Rough figures, taken from calculations and perturbed at random.

The (+/2+) CTL below the CBM for N on B's site next to interstitial H in h-BN (P63/mmc) (remark: at or just beyond a band edge in HSE06), according to approximate HSE06, is about 6.40 eV.
Note that the approximate HSE06 (-/0) CTL below the CBM for C on Ga's site next to C on Ga's site in wurtzite GaN (P63mc) is 0.45 eV.
What does approximate HSE06 give for the (4-/3-) CTL below the CBM of a V_B-Be_B pair in h-BN (P6_3/mmc) (remark: Be_B–v_B(-3) may not be converged; Be_B–v_B(-4) may not be converged; Be_B–v_B can rearrange into a lower defect)? about 0.51 eV.
Question: For Y_Hf in monoclinic HfO2 (remark: the host may rearrange around Y_Hf(+1)), what is the (0/+) CTL below the CBM in approximate HSE06? Answer: about 5.02 eV.
With the approximate HSE06 functional, the (-/0) CTL below the CBM for Ga on As's site next to Zn on Ga's site in zinc-blende GaAs (F-43m) works out to about 1.0 eV.
For the (0/+) CTL below the CBM of N on O's site next to a vacancy of O in cubic Y2O3 (Ia-3), approximate HSE06 yields about 2.26 eV.
[approximate HSE06] The (-/0) CTL below the CBM for an O_i-S_C pair in 4H-SiC (P6_3mc) (remark: at or just beyond a band edge in HSE06) is about -0.36 eV.
Density functional theory with approximate HSE06 puts the (-/0) CTL below the CBM for Si on As's site next to a vacancy of As in cubic BAs (F-43m) (remark: Si_As–v_As(0) can rearrange into a lower defect; Si_As–v_As(-1) can rearrange into a lower defect) at about 0.54 eV.
[approximate HSE06] The (3+/4+) CTL below the CBM for a Sr_Zr-Cl_O pair in baddeleyite (ZrO2) is about 4.79 eV.
Q: What is the approximate HSE06 (+/2+) CTL below the CBM for C on Ga's site next to Si on Ga's site in wurtzite GaN (P63mc)? A: about 1.0 eV.
Within the approximate HSE06 approximation, the (4+/5+) CTL below the CBM for a Sn_Hf-N_O pair in monoclinic HfO2 (remark: the host may rearrange around N_O–Sn_Hf(+5)) takes the value 5.53 eV.
The (3+/5+) CTL below the CBM for In on Hf's site next to S on O's site in monoclinic HfO2 (P21/c) (remark: In_Hf–S_O(+5) can rearrange into a lower defect; In_Hf–S_O(+5) may not be converged; a level of In_Hf–S_O may be missing), according to approximate HSE06, is 5.3 eV.
Evaluating the (0/+) CTL below the CBM for an O_i-W_In pair in InGaZnO4 (P2/m, an ordered alloy) (remark: the host may rearrange around W_In–O_i(0)) with approximate HSE06 gives about -0.01 eV.
Here the (2-/-) CTL below the CBM for a Zn_Al-C_Al pair in sapphire (Al2O3) is given by approximate HSE06 as about 2.9 eV.
